| Crystal | Method | Remark | Result |
|---|---|---|---|
| β-(Al0.625Ga0.375)2O3/β-(In0.125Ga0.875)2O3 interface, strained to β-In0.25Ga1.75O3 (010) | an ML model of a dielectric-dependent hybrid+SOC | this method failed a lab check | valence-band edge of β-Al1.25Ga0.75O3 above that of β-In0.25Ga1.75O3 -0.01 eV |
| β-Al0.5In0.25Ga1.25O3/β-(Al0.375Ga0.625)2O3 interface, strained to β-Al1.25In0.5Ga0.25O3 (001) | an ML model of a dielectric-dependent hybrid+SOC | this method failed a lab check | valence-band edge of β-Al0.5In0.25Ga1.25O3 above that of β-Al0.75Ga1.25O3 0.10 eV |
| β-Al0.75In0.25GaO3/β-(Al0.25Ga0.75)2O3 interface, strained to β-In0.25Ga1.75O3 (−201) | an ML model of a dielectric-dependent hybrid+SOC | this method failed a lab check | valence-band edge of β-Al0.75In0.25GaO3 above that of β-Al0.5Ga1.5O3 0.02 eV |
| Ba0.5Sr0.5ZrO3/Ba0.5Ca0.5Sn0.25Ge0.75O3 interface, strained to BiScO3 (001) | an ML model of a dielectric-dependent hybrid+SOC | this method failed a lab check | valence-band edge of Ba0.5Sr0.5ZrO3 above that of Ba0.5Ca0.5Sn0.25Ge0.75O3 -0.30 eV |